# Surrogate-model predictions for materials that may not exist (not calculations)

Cu1 Pd2 Ti2(012) surface in Cmcm by ML-r2SCAN meta-GGA => WF 4.10 eV
amorphous Sb54Ge18Se28 by ML-r2SCAN with HSE06's shift (remark: a learned potential made the glass; this method failed a lab check) => estimated Tauc band gap 0.31 eV
Ga3 Te2 in P3m1 by ML-r2SCAN+rVV10 => K0 30.3 GPa
RaCe2S3 in P-3m1 by ML-r2SCAN+rVV10 => formation energy per atom -2.31 eV/atom
Ge1 Rh1 Sc1 in P-62m, single Rh ↔ Ge site swap, charge: 0 by ML-r2SCAN meta-GGA => formation energy of a close antisite pair 1.84 eV
MnTiV4O14 in R-3, (01-12) surface by ML-r2SCAN+U => surface energy γ 0.61 J/m2
Ba1 Ca2 La2 Ni19 O25 in Cmc21 by ML-r2SCAN+U => hole effective mass mh* 3.5 mₑ
amorphous Ti36La35Ge17Sc12 oxide by ML-r2SCAN+rVV10 (remark: a learned potential made the glass) => formation energy per atom (E_form) -3.30 eV/atom
Ga12 Hf2 Ru15 Sc16 V3 in P4/mmm by ML-r2SCAN meta-GGA => plasma frequency ωp 2.17 eV
Si1 Sn1 in F-43m, single Si ↔ Sn site swap, charge: 0 by ML-r2SCAN meta-GGA => formation energy of a close antisite pair -0.02 eV
amorphous Al67Si23Y10 oxide by ML-r2SCAN meta-GGA (remark: a learned potential made the glass) => formation energy per atom (ΔEf) -3.15 eV/atom
In0.1875Al0.8125P/GaAs0.0625P0.875Sb0.0625 heterojunction, strained to GaAs0.75P0.25 (110) by ML-HSE06 + SOC (remark: this method failed a lab check) => valence band step from GaAs0.0625P0.875Sb0.0625 to In0.1875Al0.8125P -0.71 eV